At the ML-r²SCAN level, Hf2Nb2V7Ge (P-3m1) shows a resistivity at 300 K of 153 μΩ cm.
At the ML-r²SCAN level, Ir2Si3 (P6_3/mmc, hexagonal) shows a resistivity at 300 K of 21.9 μΩ cm.
At the ML-GGA-PBEsol level, HgPt4 (I4/m, tetragonal) shows a resistivity at 300 K of 35.4 μΩ cm.
At the ML-r²SCAN level, LuRh2Ge2 (I4/mmm, tetragonal) shows a resistivity at 300 K of 26.4 μΩ cm.
At the ML-PBEsol + SOC level, HfGeO (P4/nmm) shows a resistivity at 300 K of 21.8 μΩ cm.
At the ML-r²SCAN level, LaGe5 (Immm, orthorhombic) shows a resistivity at 300 K of 36.2 μΩ cm.
At the ML-r²SCAN level, CuPd3Pt8 (Pnma) shows a resistivity at 300 K of 22.9 μΩ cm.
According to ML-r²SCAN, Eu6ScSn2Sb2Te6 (Fddd, orthorhombic) has a resistivity at 300 K of 71 μΩ cm.
According to ML-r²SCAN, Tb2MgNi6Al7Si2 (Cmmm, orthorhombic) has a resistivity at 300 K of 12.6 μΩ cm.
According to ML-r²SCAN, La9Sc3Si6I2 (P-3m1, trigonal) has a resistivity at 300 K of 165 μΩ cm.
According to ML-r²SCAN, Ta5W4Mn (P4/mmm, tetragonal) has a resistivity at 300 K of 8.4 μΩ cm.
According to ML-PBEsol + SOC, AlRhIrAg (P-1, triclinic) has a resistivity at 300 K of 21.3 μΩ cm.
According to ML-PBEsol + SOC, NbV3Pd12 (P4/mmm, tetragonal) has a resistivity at 300 K of 45.8 μΩ cm.
According to ML-r²SCAN, ZnPt2 (Fd-3m, cubic) has a resistivity at 300 K of 19.2 μΩ cm.
At the ML-r²SCAN level, Sr2Ge3As3IrRh (Ima2, orthorhombic) shows a resistivity at 300 K of 79 μΩ cm.
According to ML-r²SCAN, TiV5Ni8 (P-4m2, tetragonal) has a resistivity at 300 K of 67 μΩ cm.
At the ML-r²SCAN level, Ti3Tl (Pm-3m, cubic) shows a resistivity at 300 K of 57 μΩ cm.
At the ML-r²SCAN level, Sm2MnP2 (P4/mbm) shows a resistivity at 300 K of 86 μΩ cm.
At the ML-r²SCAN level, BaFe2 (P63/mmc) shows a resistivity at 300 K of 80 μΩ cm.
According to ML-GGA-PBEsol, SiCu (P4/mmm, tetragonal) has a resistivity at 300 K of 6.2 μΩ cm.
According to ML-r²SCAN, PaThTi (P-3m1, trigonal) has a resistivity at 300 K of 42.9 μΩ cm.
At the ML-GGA-PBEsol level, Sc2TiC2 (Immm) shows a resistivity at 300 K of 25.4 μΩ cm.
According to ML-r²SCAN, YNi2Ge2 (P4/nmm, tetragonal) has a resistivity at 300 K of 23.9 μΩ cm.
At the ML-GGA-PBEsol level, CeYbS3 (Cmcm, orthorhombic) shows a resistivity at 300 K of 111 μΩ cm.
According to ML-r²SCAN, Na5Nd2Ru (P321, trigonal) has a resistivity at 300 K of 27.2 μΩ cm.
At the ML-r²SCAN level, FeLa4Pd (F-43m, cubic) shows a resistivity at 300 K of 268 μΩ cm.
According to ML-PBEsol + SOC, MgCu2As (Fm-3m, cubic) has a resistivity at 300 K of 14.7 μΩ cm.
According to ML-r²SCAN, CaYGa2Sb2 (P-1, triclinic) has a resistivity at 300 K of 60 μΩ cm.
At the ML-r²SCAN level, LaIn4Cu6Au11 (Pm) shows a resistivity at 300 K of 21.7 μΩ cm.
According to ML-r²SCAN, Zr3ScCuNi3BC (R3, rhombohedral) has a resistivity at 300 K of 99 μΩ cm.
At the ML-r²SCAN level, MgIn3 (Pm-3m, cubic) shows a resistivity at 300 K of 8.4 μΩ cm.
At the ML-r²SCAN level, Ag3V2In (R32) shows a resistivity at 300 K of 55 μΩ cm.